Estimated by a model fitted to DFT

compound & functional & W_sep [J/m2] \\
\hline
KZnF3(110) on cubic La2O3(110) & estimated r²SCAN+rVV10 & 0.85 \\
Er(0001) on Be(10-10) & estimated r²SCAN+rVV10 & 3.15 \\
LiGa(110) on ThNi2(0001) & estimated r²SCAN+rVV10 & 2.85 \\
P-6m2 WN(10-10) on Fm-3m Cu(110) & estimated r²SCAN+rVV10 & 2.01 \\